Estimates for ideal, clean interfaces

According to estimated r2SCAN+rVV10, a Fd-3m TiW(110) [bcc (110)]/P-3m1 titanium diselenide (0001) stack has a work of separation W_sep of 2.12 J/m².

According to estimated r2SCAN+rVV10, an I-42d zinc tin arsenide (110)/F-43m indium arsenide (110) stack has a work of separation W_sep of 1.43 J/m².

According to estimated r2SCAN+rVV10, a Fd-3m PrMg2(111)/Fm-3m gold(111) stack has a work of separation W_sep of 2.75 J/m².

At the estimated r2SCAN+rVV10 level, an I-4 Ti3Ge(110)/I-42d silica(001) stack (remark: this method failed a lab check: work of separation) shows a work of separation W_sep of 2.72 J/m².

According to estimated r2SCAN+rVV10, an I4/mmm NbGa3(001)/Fm-3m sodium chloride (100) stack (remark: this method failed a lab check: work of separation) has a work of separation W_sep of 0.76 J/m².

According to estimated r2SCAN+rVV10, a R-3m diyttrium carbide (0001)/Pnma nickel monosilicide (111) stack has a work of separation W_sep of 3.34 J/m².

According to estimated r2SCAN+rVV10, P63/mmc Be(10-11) on R-3m B6P(01-12) (remark: this method failed a lab check: work of separation) has a work of separation W_sep of 2.97 J/m².

At the estimated r2SCAN+rVV10 level, the cadmium(0001)/rutile-structured magnesium fluoride (101) interface (remark: this method failed a lab check: a work of adhesion's change between two substrates) shows a work of separation W_sep of 0.3 J/m².